ClO3In4Ge4F27 (No. 1) was studied in ML-r2SCAN+rVV10, where its cohesive energy of the solid equals 3.94 eV per atom.

BeHfSr8O11 (No. 88) was studied in ML-r2SCAN, where its cohesive energy of the solid equals 5.78 eV per atom.

Within ML-r2SCAN, Bi6CrNa (No. 148) is found to have a cohesive energy of the solid of 2.29 eV per atom.

BaCu2S3 (Cmcm) was studied in ML-r2SCAN+rVV10, where its cohesive energy of the solid equals 4.23 eV per atom.

Within ML-r2SCAN, BaAg8As4 (I4/m) is found to have a cohesive energy of the solid of 3.01 eV per atom.

Ag5La7 (No. 12) was studied in ML-r2SCAN, where its cohesive energy of the solid equals 3.69 eV per atom.

TiAlRuRh3 (P3m1) was studied in ML-r2SCAN, where its cohesive energy of the solid equals 5.87 eV per atom.

Within ML-r2SCAN, CsBa3RhO6 (R-3c) is found to have a cohesive energy of the solid of 4.78 eV per atom.

Pt2NiSr2 (No. 71) was studied in ML-r2SCAN, where its cohesive energy of the solid equals 4.55 eV per atom.

Within ML-r2SCAN, Zn15Mn2C12N8 (No. 82) is found to have a cohesive energy of the solid of 4.23 eV per atom.

Within ML-r2SCAN, PtHf7Ni16O32 (No. 12) is found to have a cohesive energy of the solid of 5.89 eV per atom.

Within ML-r2SCAN, ZnPt4Mn3 (No. 139) is found to have a cohesive energy of the solid of 4.96 eV per atom.